1. NbPO5 in Ima2, No. 46, neutral missing phosphorus atom (VP), P-rich chemical potentials: ML-r2SCAN formation energy 12.2 eV
2. CsRbGdLuO4 in P2/m, No. 10, neutral missing oxygen atom (VO), O-rich chemical potentials: ML-HSE06 formation energy 6.4 eV
3. AgZnSi in Pnma, No. 62, neutral missing zinc atom (VZn), Zn-rich chemical potentials: ML-r2SCAN formation energy 0.3 eV
4. Al2ZnFe2Co10B9 in Amm2, No. 38, neutral missing zinc atom (VZn), Zn-rich chemical potentials: ML-r2SCAN formation energy 0.8 eV
5. LaSc3N4 in P4/mmm, neutral La vacancy, La-rich: ML-r2SCAN formation energy 4.5 eV
6. ScPtGe2 in Fm-3m, No. 225, neutral missing scandium atom (VSc), Sc-rich chemical potentials: ML-r2SCAN formation energy 1.7 eV
7. Ca2HfTiO6 in P21/m, No. 11, neutral missing oxygen atom (VO), O-rich chemical potentials: ML-r2SCAN formation energy 6.1 eV
8. Sc2Co9Bi6S11 in P-6m2, No. 187, neutral missing bismuth atom (VBi), Bi-rich chemical potentials: ML-r2SCAN+rVV10 formation energy 0.8 eV